compound; theory; remark; average cation CN
amorphous La49In47W4 oxide; ML-r²SCAN+rVV10; a learned potential made the glass; 5.93
amorphous Zn78Sc13Sb9 oxide; ML-r²SCAN+rVV10; a learned potential made the glass; 4.49
amorphous Al57Zr25Si18 oxide; ML-r²SCAN+rVV10; a learned potential made the glass; 4.91
non-crystalline In23.4W5.3Zn4.9Ga4.2O62.2; ML-r²SCAN+rVV10; a learned potential made the glass; 5.35